Learned estimates of DFT results:

ML-r2SCAN+U predicts that CrN3Y(121) (Pnma) (from the bulk band edges) has an E_vac − E_VBM of 5.49 eV.

ML-HSE gives BiCsTe2 (P-3m1) a predicted bandgap of 1.40 eV.

ML-HSE06+SOC predicts that the In0.375Al0.625As0.4375Sb0.5625/HgxMg1−xSe (x = 0.5) interface (substrate: InP(001)) (remark: this method failed a lab check) has a band offset VBM(In0.375Al0.625As0.4375Sb0.5625) − VBM(Hg0.5Mg0.5Se) of 1.14 eV.

an ML model of a learned potential gives melt-quenched amorphous Si-Y-O-N (cation ratio Si:Y = 55:45, N/(N+O) = 0.33) a density (d) of 3.98 g/cm^3.

ML-r2SCAN+rVV10 predicts that AgZnGaTe3 (I-42d) (temperature: 300) has an isotopically pure average lattice thermal conductivity at room temperature (r2SCAN, BTE) of 2.67 W/(m·K).

ML-r²SCAN gives Bi11CrF36 (C2) (remark: without LO-TO splitting) a top zone-centre optical mode of 555 cm⁻¹.

ML-r²SCAN predicts that Mn-doped Ag at 750 K has a free energy of grain boundary segregation of -0.01 eV.

ML-r²SCAN gives the Mg_Nb + Nb_Mg antisite pair in Al2Ga3Mg2Nb6 (R-3m) (charge: 0) an energy cost of swapping two nearby atoms of 0.62 eV.

ML-r2SCAN with hybrid band edges predicts that the a-Sc0.8Hf0.2O1.6/ML WSe2 interface (remark: a learned potential made the glass; this method failed a lab check) has an electron injection barrier of 1.94 eV.

ML-r²SCAN gives amorphous Sr70Ga30 oxynitride with 23% N (remark: a learned potential made the glass) a formation energy E_f of -2.23 eV atom⁻¹.

ML-r²SCAN predicts that Ti3Re on amorphous ZrO2 (remark: a learned potential made the glass) has an unrelaxed work of separation of 4.21 J/m².

ML-r2SCAN with HSE06 band edges predicts that a C_N center in ordered ZnHf0.5Ti0.5N2 (Pc) (remark: further charges may be stable) has a (0/-1) thermodynamic transition level above the valence band edge of 0.95 eV.